Approximate values from a learned model (not simulated directly):

Ti2Mn2RhS4O4 (#12)
functional: ML-r2SCAN
estimated band gap in the presence of spin-orbit coupling: 0.0 eV

TlBa2F5 (R3m)
functional: ML-r2SCAN + spin-orbit coupling
coefficient α of the SOC-induced valence-band spin splitting: 0.090 eV Å

Mn2Al6Zn7Te12Se6 (#84)
functional: ML-r2SCAN+rVV10
bulk modulus (K): 38 GPa

Li30IO16 (#5)
functional: ML-r2SCAN
estimated Eg^dir (with SOC): 1.1 eV

KInThCl6 (#163)
functional: ML-r2SCAN + spin-orbit coupling
coefficient α of the SOC-induced valence-band spin splitting: 0.000 eV Å

Sr4Ti2Ni2Sn (#58)
functional: ML-r2SCAN+rVV10
interband imaginary permittivity ε″ at 3 eV: 9

ScAgAu4 (#216)
functional: ML-r2SCAN
root-mean-square Fermi velocity: 5.3 ×10⁵ m/s

La8GaAl2 (#12)
functional: ML-r2SCAN
minimum unscreened ħω_p over polarizations: 2.0 eV

CuMo2Cr (#123)
functional: ML-r2SCAN
reflectivity at 650 nm: 63 %

EuSiGe2O7 (#5)
functional: ML-r2SCAN
transport spin polarization: 42 %

(001)-oriented Sr2VN3 surface (#15)
functional: ML-r2SCAN
estimated band gap energy at the crystal face: 1.8 eV

AgScCl4 (#60)
functional: ML-r2SCAN+rVV10
stiffness coefficient c11: 42 GPa